Estimated by a model fitted to DFT

Task: estimate the ML-r²SCAN+rVV10 result for I4/mmm Pt2Si(100) on Immm LiC(101) (remark: this method failed a lab check: work of separation).
Answer: work of separation 1.24 J/m²

Q: What does ML-r²SCAN+rVV10 give for cubic NiAl (110) grown on δ-Ni$_{2}$Si (001)?
A: The work of separation is 3.25 J/m².

Task: estimate the ML-r²SCAN+rVV10 result for B2 TbMg (110) grown on rhombohedral CsICl$_{2}$ (01$\bar{1}$2) (remark: this method failed a lab check: work of separation).
Answer: work of separation 2.26 J/m²

Q: What does ML-r²SCAN+rVV10 give for Cmcm BaPd(111) on P63/mmc Ru(10-10)?
A: The work of separation is 2.63 J/m².

Q: What does ML-r²SCAN+rVV10 give for cubic ErSb (100) grown on tetragonal AgInSe$_{2}$ (110) (remark: this method failed a lab check: work of separation)?
A: The work of separation is 0.77 J/m².

Q: What does ML-r²SCAN+rVV10 give for hexagonal Zr$_{3}$Al$_{3}$C$_{5}$ (0001) grown on cubic Pd$_{13}$Te$_{3}$ (111)?
A: The work of separation is 3.57 J/m².

Q: What does ML-r²SCAN+rVV10 give for cubic Fe (100) grown on rock-salt GdSb (100)?
A: The work of separation is 2.57 J/m².

Q: What does ML-r²SCAN+rVV10 give for B2 TiRe (110) grown on cubic PdCu$_{3}$ (110)?
A: The work of separation is 4.34 J/m².

Q: What does ML-r²SCAN+rVV10 give for tetragonal InBi (102) grown on chalcopyrite AgAlTe$_{2}$ (110) (remark: this method failed a lab check: work of separation)?
A: The work of separation is 0.4 J/m².

Q: What does ML-r²SCAN+rVV10 give for Fd-3m YPt2(100) on Cmce CoGe2(201)?
A: The work of separation is 2.5 J/m².

Task: estimate the ML-r²SCAN+rVV10 result for RuAl (110)/sinoite-structured Si$_{2}$N$_{2}$O (010) (remark: this method failed its lab check).
Answer: work of separation 2.3 J/m²

Task: estimate the ML-r²SCAN+rVV10 result for Fm-3m PrH2(111) on P63/mmc Hf(0001).
Answer: work of separation 2.24 J/m²

Task: estimate the ML-r²SCAN+rVV10 result for CuZn(110) on LaInO3(100) (orthorhombic perovskite structure) (remark: this method failed a lab check: a work of adhesion's change between two substrates).
Answer: work of separation 1.23 J/m²

Q: What does ML-r²SCAN+rVV10 give for P63/mmc WB2(0001) on Fd-3m PrMg2(111)?
A: The work of separation is 3.47 J/m².

Q: What does ML-r²SCAN+rVV10 give for tetragonal TiSb$_{2}$ (101) grown on rhombohedral CdCl$_{2}$ (0001) (remark: this method failed a lab check: work of separation)?
A: The work of separation is 0.27 J/m².

Q: What does ML-r²SCAN+rVV10 give for Au (001)/Co2Si-structured Ni$_{2}$Si (101) (remark: this method has passed no lab check, and failed one on pairs that react)?
A: The work of separation is 2.96 J/m².

Q: What does ML-r²SCAN+rVV10 give for Sn (100)/Zr-terminated aluminium diboride-structured ZrB$_{2}$ (0001) (remark: this method has passed no lab check, and failed one on pairs that react)?
A: The work of separation is 3.28 J/m².

Task: estimate the ML-r²SCAN+rVV10 result for perovskite YScO$_{3}$ (001) grown on cubic KZnF$_{3}$ (110).
Answer: work of separation 2.29 J/m²

Task: estimate the ML-r²SCAN+rVV10 result for orthorhombic ScSi (001) grown on orthorhombic CaNb$_{2}$O$_{4}$ (010) (remark: this method failed a lab check: work of separation).
Answer: work of separation 0.97 J/m²

Q: What does ML-r²SCAN+rVV10 give for monoclinic Zn$_{3}$Mo$_{2}$O$_{9}$ (001) grown on tetragonal Ba$_{4}$Sb$_{2}$O (001)?
A: The work of separation is 1.26 J/m².

Task: estimate the ML-r²SCAN+rVV10 result for rhombohedral Ni$_{3}$C (01$\bar{1}$2) grown on tetragonal CuGaSe$_{2}$ (101) (remark: this method failed a lab check: work of separation).
Answer: work of separation 2.1 J/m²

Q: What does ML-r²SCAN+rVV10 give for Fd-3m La2Zr2O7(110) on Fd-3m MgSc2S4(110)?
A: The work of separation is 0.77 J/m².

Q: What does ML-r²SCAN+rVV10 give for hexagonal Ti$_{5}$Si$_{3}$ (0001) grown on trigonal ZrSe$_{2}$ (0001) (remark: this method failed a lab check: work of separation)?
A: The work of separation is 1.8 J/m².

Q: What does ML-r²SCAN+rVV10 give for Cu (001)/Mg-terminated aluminium diboride-structured MgB$_{2}$ (0001) (remark: this method has passed no lab check, and failed one on pairs that react)?
A: The work of separation is 2.87 J/m².

Task: estimate the ML-r²SCAN+rVV10 result for Mo (110)/Sr-terminated cubic perovskite-structured SrVO$_{3}$ (001) (remark: this method has passed no lab check, and failed one on pairs that react).
Answer: work of separation 1.19 J/m²

Task: estimate the ML-r²SCAN+rVV10 result for rhombohedral BaTiF$_{6}$ (01$\bar{1}$2) grown on SiO$_{2}$ (001) [P4$_{1}$2$_{1}$2].
Answer: work of separation 2 J/m²

Q: What does ML-r²SCAN+rVV10 give for CuZn (110)/lithiophosphate-structured Li$_{3}$PO$_{4}$ (010) (remark: this method failed a lab check: a work of adhesion's change between two substrates)?
A: The work of separation is 0.58 J/m².

Task: estimate the ML-r²SCAN+rVV10 result for P4/mmm NbRu(101) on Cmcm SrSn(010).
Answer: work of separation 1.97 J/m²

Task: estimate the ML-r²SCAN+rVV10 result for I-42d CuAlS2(101) on P-4m2 InGaP2(100) [zincblende (110)].
Answer: work of separation 0.94 J/m²

Task: estimate the ML-r²SCAN+rVV10 result for tetragonal Hf$_{3}$Te$_{2}$ (001) grown on orthorhombic Pt$_{2}$Ge$_{3}$ (100).
Answer: work of separation 0.9 J/m²

Q: What does ML-r²SCAN+rVV10 give for hexagonal Tm (0001) grown on cubic HfO$_{2}$ (111) (remark: this method failed a lab check: work of separation)?
A: The work of separation is 2.31 J/m².

Q: What does ML-r²SCAN+rVV10 give for P4/nmm LaOBr(001) on Pnma Sb2Se3(100)?
A: The work of separation is 0.16 J/m².